A fitted model's guesses for real and hypothetical materials (not simulated directly):

When a hexagonal WCrGd3O6S3(11-20) slab (P63/m, #176) (from the bulk band edges) is calculated with ML-r2SCAN meta-GGA, the ionization potential (IP) is 4.35 eV.
We ran ML-r2SCAN meta-GGA on a monoclinic Sc2Se2S(131) slab (C2/m, #12) (from the bulk band edges) and found that its ionization potential (IP) is 5.48 eV.
When a trigonal Be15ZnO16(11-20) slab (P3m1, #156) (from the bulk band edges) is calculated with ML-r2SCAN meta-GGA, the ionization potential (IP) is 6.76 eV.
We ran ML-r2SCAN+rVV10 on a tetragonal GaScCu2Te4(001) slab (I-42m, #121) (from the bulk band edges) and found that its ionization potential (IP) is 5.04 eV.
We ran ML-HSE06 hybrid DFT on a monoclinic Zr3La6N10(100) slab (C2/m, #12) (from the bulk band edges) and found that its ionization potential (IP) is 3.07 eV.
We ran ML-HSE06 hybrid DFT on a trigonal AuAgF6(0001) slab (P312, #149) (from the bulk band edges) and found that its ionization potential (IP) is 8.89 eV.
We ran ML-HSE06 hybrid DFT on the (10-1) surface of Ca5P8 (C2/m) (from the bulk band edges) and found that its ionization potential (IP) is 4.65 eV.
We ran ML-r2SCAN meta-GGA on a tetragonal ScLa3H3O4F(101) slab (P4/nmm, #129) (from the bulk band edges) and found that its ionization potential (IP) is 5.14 eV.
We ran ML-r2SCAN meta-GGA on a cubic Sc2HgSe4(111) slab (Fd-3m, #227) (from the bulk band edges) and found that its ionization potential (IP) is 4.92 eV.
We ran ML-HSE06 hybrid DFT on a rhombohedral V2Sr2CaO8(10-11) slab (R-3m, #166) (from the bulk band edges) and found that its ionization potential (IP) is 6.04 eV.
We ran ML-HSE06 hybrid DFT on the (101) facet of tetragonal Y2O2(SO4) (yttrium oxysulfate) (I-42m, #121) (from the bulk band edges) and found that its ionization potential (IP) is 7.55 eV.
We ran ML-HSE06 hybrid DFT on the (001) surface of YCrSe3 (Pnma) (from the bulk band edges) and found that its ionization potential (IP) is 5.27 eV.